Formula & Space group & Functional & Cohesive energy including spin-orbit coupling [eV/atom] \\
\hline
In$_2$Ir$_2$La$_5$ & Cmce, orthorhombic & ML-r²SCAN & 4.71 \\
Hg$_6$TeSe$_5$ & I4/mmm, tetragonal & ML-r²SCAN+rVV10 & 1.90 \\
Pd$_{12}$Mn$_3$Sb & P4/mmm, tetragonal & ML-r²SCAN & 4.21 \\
Os$_3$Ni$_{10}$Co$_6$Y$_{21}$ & P2/m, monoclinic & ML-r²SCAN & 4.81 \\
Sr$_3$Au$_4$YBa$_2$ & P$\bar{4}$m2, tetragonal & ML-r²SCAN & 3.46 \\
NbTiRaLiO$_6$ & F$\bar{4}$3m, cubic & ML-r²SCAN & 6.13 \\
MnVMo & Cmcm, orthorhombic & ML-r²SCAN & 4.56 \\
Ga$_2$Pt$_2$CaLa & C2/c, monoclinic & ML-r²SCAN & 4.63 \\
ZnPtBa$_2$ & Amm2, orthorhombic & ML-r²SCAN & 3.20 \\
HgTa$_2$Ba$_2$O$_8$ & Pca2$_1$, orthorhombic & ML-r²SCAN+rVV10 & 6.18 \\
PtRhTiSc & F$\bar{4}$3m, cubic & ML-r²SCAN & 5.72 \\
Nd3YCd12S18 & Cmc21 & ML-r²SCAN & 3.63 \\
AlZnTa & Amm2, orthorhombic & ML-r²SCAN & 4.49 \\
Bi$_2$O$_9$Se$_2$ & P$\bar{1}$, triclinic & ML-r²SCAN & 3.44 \\
Hf2Ir3Ag3 & Pmmm & ML-r²SCAN & 5.47 \\
TaPd2Pt5 & I4/mmm & ML-r²SCAN & 5.63 \\
Sr3Rh2Bi3 & Cmcm & ML-r²SCAN & 3.41 \\
OPt$_3$Fe$_2$ & P2/m, monoclinic & ML-r²SCAN & 5.01 \\
Ir$_4$FeTa$_3$ & Pmmm, orthorhombic & ML-r²SCAN & 7.16 \\
strontium chromite & Pnma, orthorhombic & ML-r²SCAN & 5.47 \\
NaBiAg$_2$Sr$_2$ & P$\bar{6}$m2, hexagonal & ML-r²SCAN+rVV10 & 2.73 \\
SnGaAuTm & R3m, rhombohedral & ML-r²SCAN & 3.98 \\
GaNi$_6$As$_2$ & I4mm, tetragonal & ML-r²SCAN & 4.25 \\
Zn$_2$Au$_2$Ni & C2/m, monoclinic & ML-r²SCAN & 3.10 \\
In$_5$Ni$_2$Y$_4$ & P2/m, monoclinic & ML-r²SCAN & 3.87 \\
Fr3InGa9ReW & P2/c & ML-r²SCAN & 3.01 \\
In$_4$Pt$_3$RhSr$_2$ & P$\bar{4}$m2, tetragonal & ML-r²SCAN & 4.06 \\
K2BaCdBi2 & Pmc21 & ML-r²SCAN+rVV10 & 2.27 \\
Te$_3$TiO$_7$ & P2$_1$3, cubic & ML-r²SCAN & 4.30 \\
Tl$_2$KCsBr$_4$ & P2/m, monoclinic & ML-r²SCAN+rVV10 & 2.73 \\
silver indium tungstate & C2/c, monoclinic & ML-r²SCAN & 5.59 \\
Ir$_2$Ni$_4$CrLa & P$\bar{3}$m1, trigonal & ML-r²SCAN & 5.00 \\